Compound	Functional	Remark	Estimated Tauc gap [eV]
amorphous Hf90Al10 oxynitride with 25% N	ML-r2SCAN with HSE06's shift	a learned potential made the glass; this method failed a lab check	3.84
amorphous (SnO₂)₀.₇₀₉(SiO₂)₀.₂₃₃(In₂O₃)₀.₀₅₈	ML-r2SCAN with HSE06's shift	a learned potential made the glass; this method failed a lab check	2.70
amorphous Hf₀.₅₇Al₀.₂₃Zr₀.₁₃La₀.₀₇O₀.₃₉₆N₀.₉₆₉	ML-r2SCAN with HSE06's shift	a learned potential made the glass; this method failed a lab check	3.06
amorphous (HfO₂)₀.₈₁₄(SiO₂)₀.₁₅₅(Al₂O₃)₀.₀₃₁	ML-r2SCAN with HSE06's shift	a learned potential made the glass; this method failed a lab check	5.64